Calculated results with some random noise added

monoclinic HfO2, first-neighbour pair formed by substitutional Sr on the Hf site and Mg substituting for Hf / approximate HSE06 (remark: the host may rearrange around Mg_Hf–Sr_Hf(-2); Mg_Hf–Sr_Hf(-4) may not be converged) / -2/-4 level relative to the VBM: 2.58 eV
monoclinic ZrO2 [P21/c], complex of La on the Zr site and a Nb_Zr substitution / approximate HSE06 / (0/-1) level measured from the valence band maximum: 3.39 eV
zircon-type HfSiO4, nearest-neighbour pair of Al substituting for Si and one B atom in place of a host Si atom / approximate HSE06 (remark: Al_Si–B_Si can rearrange into a lower defect) / -1/-2 level relative to the VBM: 1.61 eV
β-Ga2O3, nearest-neighbour configuration of one Al atom in place of a host Ga atom and Fe occupying one Ga site / approximate HSE06 / binding energy (positive if they attract) (between neutral defects): -0.06 eV
wurtzite AlN, nearest-neighbor pair of a Sc_Al substitution and magnesium in place of one aluminum atom / approximate HSE06 / complex binding energy, Mg_Al(-1) + Sc_Al(0) → Mg_Al–Sc_Al(-1): 0.13 eV
4H-SiC, nearest-neighbour pair of substitutional Cl on the C site and the Al_Si substitutional defect / approximate HSE06 / binding energy for E_F pinned at the conduction band's bottom: 0.78 eV
zinc-blende SiGe [F-43m], Ga on Si's site next to interstitial F, an ordered alloy / approximate HSE06 (remark: Ga_Si–F_i(0) can rearrange into a lower defect; Ga_Si–F_i can rearrange into a lower defect; F_i can rearrange into a lower defect) / binding energy with the Fermi level at mid-gap: -0.39 eV
rhombohedral LaAlO3, Si in place of one Al atom next to a V_La vacancy / approximate HSE06 / ε(-1/-2) above the valence band maximum: 1 eV
rhombohedral YOF, Pt interstitial with charge +2 / approximate r2SCAN (remark: In r2SCAN the search met a form with two or more host atoms on other elements' sites, 2.5 eV under the path's top; The r2SCAN search in 96 sites also met a path whose top is at only about 2.0 eV) / activation energy for migration (within the (0 0 1) plane): 2.91 eV
α-Al2O3, single F atom replacing O with F substituting for O as its nearest neighbour / approximate HSE06 / transition level below conduction band (0/-2): 0.3 eV
α-quartz SiO2, nearest-neighbour pair of an interstitial H atom and an interstitial O atom / approximate HSE06 / binding energy (positive if they attract) (Fermi level at mid-gap): 2.99 eV
wurtzite GaN [P63mc], first-neighbour pair formed by the Ga interstitial and B substituting for Ga / approximate HSE06 (remark: B_Ga–Ga_i(+3) has rearranged away from the named sites) / charge transition level (+3/+1) below the conduction band minimum: 0.98 eV
Hf0.5Zr0.5O2 in hafnia's polar orthorhombic form, with Hf and Zr in alternate (001) planes, F on O's site next to a vacancy of Zr / approximate HSE06 (remark: F_O–v_Zr can rearrange into a lower defect) / (-1/-3) level measured from the valence band maximum: 1.52 eV
cubic BN, nearest-neighbor pair of a H_i interstitial and substitutional Mg on the B sublattice / approximate HSE06 / E(0/-2) − E_VBM: 5.22 eV
zinc-blende GaAs [F-43m], As in place of one Ga atom paired with Si in place of one Ga atom / approximate HSE06 / binding energy of the complex formed via As_Ga(+2) + Si_Ga(+1) → As_Ga–Si_Ga(+3): -0.58 eV
diamond cubic Si [Fd-3m], Al atom occupying a Si site next to an Al atom occupying a Si site / approximate HSE06 / binding energy associated with Al_Si(-1) + Al_Si(-1) + h⁺ → Al_Si–Al_Si(-1): 0.23 eV
wurtzite ZnO [P63mc], N-on-O substitution with N substituting for O as its nearest neighbour / approximate HSE06 (remark: the host may rearrange around N_O–N_O(+3); the host may rearrange around N_O(+3)) / energy lowering upon pairing, N_O(0) + N_O(+3) → N_O–N_O(+3): 3.65 eV
rock-salt MgO, first-neighbour pair formed by an empty O lattice site and Ga occupying one Mg site / approximate HSE06 / binding energy with pair and constituents neutral: 0.62 eV
alpha-SnO [P4/nmm], K on Sn's site next to a vacancy of O / approximate HSE06 (remark: at or just beyond a band edge in HSE06) / +1/-1 level relative to the VBM: 0.88 eV
zinc-blende InP, Zn on In's site next to interstitial H / approximate HSE06 / binding energy at E_F = the conduction band's bottom: 0.91 eV
2H-MoS2, extra H atom between lattice sites adjacent to one Se atom in place of a host S atom / approximate HSE06 / binding energy (positive if they attract) (Se_S(0) + H_i(+1) → Se_S–H_i(+1)): -0.42 eV
cubic Y2O3, Ge replacing an Y atom beside Ca at an Y site / approximate HSE06 / defect-pair binding energy for Ca_Y(-1) + Ge_Y(-1) → Ca_Y–Ge_Y(-2): 0.02 eV
wurtzite BeO, complex of substitutional B on the Be sublattice and a V_Be vacancy / approximate HSE06 / fixed-charge binding energy (q = 0): 0.78 eV
Si3N4 [P63/m], S migration by the interstitial mechanism, β-phase, charge 0 / approximate r2SCAN / energy barrier for diffusion (excluding formation) (along [0 0 1]): 0.49 eV